Estimated by a model fitted to DFT

| formula | symmetry | case | theory | result |
|---|---|---|---|---|
| 3C-SiC | - | Ag_Si-B_C pair | ML-estimated HSE06 | binding energy (positive if they attract) (between neutral defects) 1.81 eV |
| alpha-quartz SiO2 | P3221 | Te_O substitutional defect as a nearest neighbour of the Cr interstitial | ML-estimated HSE06 | binding energy with the Fermi level at the valence band's top -1.69 eV |
| silicon | - | substitutional Sb on the Si sublattice next to a Cr interstitial | surrogate HSE06 | binding energy with the Fermi level at the conduction band's bottom 0.08 eV |
| β-Ga2O3 | - | Zn_Ga-Cl_i complex | ML-HSE06 | neutral binding energy 2.73 eV |
| wurtzite AlN | - | La on Al's site next to Y on Al's site | ML-estimated HSE06 | binding energy when E_F lies at mid-gap -0.04 eV |
| hexagonal La2O3 | - | nearest-neighbor pair of a vacancy on the O site and a Mg_La substitution | ML-predicted HSE06 | equilibrium binding energy at the conduction band's bottom -0.15 eV |
| bixbyite In2O3 | - | Nb on In's site next to Ti on In's site | ML-HSE06 | fixed-charge binding energy (q = +3) -0.5 eV |
| rock-salt MgO | - | complex of interstitial Be and interstitial H | surrogate HSE06 | binding energy of the pair in charge state +1 2.45 eV |
| wurtzite ZnO | - | Y replacing a Zn atom next to a Zn atom at an interstitial site | surrogate HSE06 | binding energy for Y_Zn(+1) + Zn_i(+2) + 2 e⁻ → Y_Zn–Zn_i(+1) -0.24 eV |
| anatase TiO2 | - | Cl_O-Sr_Ti pair | ML-HSE06 | binding energy in the neutral charge state 2.53 eV |
| monoclinic ZrO2 | - | indium substituting for zirconium paired with lanthanum at a zirconium site | estimated HSE06 | binding energy (positive if they attract) (In_Zr(0) + La_Zr(0) → In_Zr–La_Zr(0)) 1.27 eV |
| zinc-blende ZnS | - | As_S substitutional defect and a single Li atom replacing Zn side by side | estimated HSE06 | neutral-state association energy 1.28 eV |
| 2H-MoS2 | P63/mmc | substitutional Mg on the Mo site immediately neighbouring the B-on-Mo substitution | estimated HSE06 | binding energy of the pair in charge state -2 0.7 eV |
| monoclinic HfO2 | P21/c | F interstitial in the first coordination shell of Se at a site normally held by O | ML-HSE06 | charge-conserving binding energy for Se_O(+4) + F_i(-1) → Se_O–F_i(+3) 2.31 eV |
| α-Al2O3 | - | Fe on Al's site next to Zn on Al's site | surrogate HSE06 | binding energy (attraction positive) for Fe_Al(+2) + Zn_Al(0) → Fe_Al–Zn_Al(+2) 0.25 eV |
| alpha-SnO | P4/nmm | Al on Sn's site next to Hf on Sn's site | ML-HSE06 | binding energy (positive if they attract) (Al_Sn(0) + Hf_Sn(0) → Al_Sn–Hf_Sn(0)) 0.04 eV |
| c-BN | - | Cr atom at an interstitial site beside W in place of one B atom | ML-estimated HSE06 | pair binding energy (W_B(+2) + Cr_i(+1) → W_B–Cr_i(+3)) -0.31 eV |
| C | Fd-3m | first-neighbour pair formed by Sc on the C sublattice and the K interstitial | ML-estimated HSE06 | Fermi-level-dependent binding energy at mid-gap 1.81 eV |
| germanium | - | complex of C replacing a Ge atom and Te on the Ge site | estimated HSE06 | complex binding energy, C_Ge(0) + Te_Ge(+2) → C_Ge–Te_Ge(+2) -0.21 eV |
| quartz-type GeO2 | - | single Sc atom replacing Ge adjacent to one Be atom in an interstitial position | ML-HSE06 | fixed-charge binding energy for Sc_Ge(0) + Be_i(+2) → Sc_Ge–Be_i(+2) 0.97 eV |
| β-Si3N4 | - | C_N substitution next to carbon at a silicon site | estimated HSE06 | binding energy (Fermi level at mid-gap) 1.34 eV |
| zinc-blende AlAs | - | Ge_Al-P_Al pair | estimated HSE06 | E_B (neutral) 0.2 eV |
| InGaZnO4 | P2/m | complex of a sulfur atom occupying an oxygen site and yttrium at a zinc site, an ordered alloy | surrogate HSE06 | fixed-charge binding energy (q = +3) -0.59 eV |
| Hf0.5Zr0.5O2 in hafnia's polar orthorhombic form, with Hf and Zr in alternate (001) planes | - | complex of B substituting for Zr and substitutional Lu on the Hf sublattice | estimated HSE06 | binding energy (positive if they attract) (Fermi level at the host's own trapped hole's level) 0.97 eV |
| bixbyite Y2O3 | - | Sc_Y substitution paired with a Fe_i interstitial | ML-predicted HSE06 | energy lowering upon pairing, Sc_Y(0) + Fe_i(0) → Sc_Y–Fe_i(0) 0.26 eV |
| SiGe, ordered as zinc blende (the real alloy is random) | - | Bi_Si-Ru_Ge pair | ML-predicted HSE06 | complex binding energy for total charge +3 -0.13 eV |
| 2H-WSe2 | P63/mmc | Ga on W's site next to a vacancy of W | estimated HSE06 | binding energy of the -3 complex 0.35 eV |
| In0.5Ga0.5As, with In and Ga in alternate (001) planes (the real alloy is mostly random) | - | Ca on Ga's site next to Te on As's site | ML-HSE06 | binding energy (positive if they attract) (Ca_Ga(-1) + Te_As(+1) → Ca_Ga–Te_As(0)) 0.39 eV |
| tetragonal SrTiO3 | I4/mcm | La-on-Sr substitution as a nearest neighbour of Mo at a site normally held by Ti | ML-predicted HSE06 | energy lowering upon pairing, La_Sr(+1) + Mo_Ti(+1) → La_Sr–Mo_Ti(+2) -0.16 eV |
| HfSiO4 | I41/amd | P occupying one Si site immediately neighbouring Be at an interstitial site | surrogate HSE06 | pair binding energy at total charge +1 1.07 eV |
| 2H-WS2 | P63/mmc | O on S's site next to interstitial Co | ML-predicted HSE06 | stabilization energy of the pair in O_S(0) + Co_i(+1) → O_S–Co_i(+1) 0.07 eV |
| wurtzite GaN | - | magnesium on the gallium site next to a missing gallium atom | estimated HSE06 | complex binding energy for total charge -1 0.03 eV |